Rough figures, taken from calculations and perturbed at random

Crystal  System  Functional  Remark  Binding energy (positive if they attract) (Fermi level at mid-gap) [eV]
m-hafnium dioxide  nearest-neighbor Nb_Hf–S_O pair  approximate HSE06  a level of Nb_Hf–S_O may be missing  0.45